Within ML-DFT-r2SCAN, ScMoO4Br (C2/m) is found to have a Debye temperature of the mean phonon frequency of 649 K.